Approximate values from a learned model for possibly hypothetical materials

ML-DFT (r2SCAN) predicts that a Ni3Mo gate electrode on Al2O3 (remark: a learned potential made the glass) has an unrelaxed work of separation of 1.52 J m-2.

ML-DFT (r2SCAN) predicts that a neutral La vacancy in KLaO3 (C2/m) (La-rich growth conditions) has a formation enthalpy of 11.96 eV.

ML-r²SCAN+rVV10 gives AgZrPSe5 (C2/m) a me* of 0.91 m₀.

ML-hybrid DFT (HSE06) predicts that the (110) MnSi6C5N2 surface (Cmc21) (from the bulk band edges) has an ionization energy of 5.77 eV.

ML-DFT (r2SCAN) predicts that LuIn3Bi2F18 (P31) (remark: without LO-TO splitting) has a maximum zone-center phonon frequency (no LO-TO splitting) of 557 cm^-1.

ML-DFT (r2SCAN) predicts that Ti2Ni3RhP4 (P3m1) has an estimated Eg of 0.00 eV.

ML-r²SCAN+rVV10 with HSE06 band edges predicts that K(110) on orthorhombic perovskite-type LaGaO3(010) has an electron injection barrier of 2.01 eV.

an ML model of a dielectric-dependent hybrid + spin-orbit coupling gives the junction between PbTiO3 and Sr0.5Pb0.5TiO3 grown on SrHfO3(001) (remark: this method failed a lab check) a VBM of PbTiO3 relative to Sr0.5Pb0.5TiO3 of 0.18 eV.